The following values are all machine-learning estimates of the named functional's results, rather than calculations or measurements. Some random noise has been added.

Estimated neutral-pair binding energy for the P-on-Sn substitution as a nearest neighbour of one W atom in an interstitial position in litharge-type SnO (surrogate HSE06): 0.55 eV.
Result for the S interstitial paired with one Ta atom in place of a host Ge atom at nearest-neighbour distance in Ge, surrogate HSE06 level, binding energy (cost of moving the two defects far apart, all species neutral): about 1.8 eV.
For ScSi on Si(111) with the Pd_i defect at the interface (remark: an idealized interface), we find the surrogate r2SCAN segregation energy (energy change on moving the dopant from inside the semiconductor to its most stable interface site) to be -1.2 eV.
Method: surrogate r2SCAN; property: relaxed film-substrate work of separation; structure: an interface holding 3.3 atoms/nm² of B between CoAl(110) and TiSi2(111) (C54 structure) (remark: not checked against measurements); value: 2.8 J/m².
